material=Ti6BC2, property=ML-estimated coefficient of thermal expansion, value=7.4 10⁻⁶/K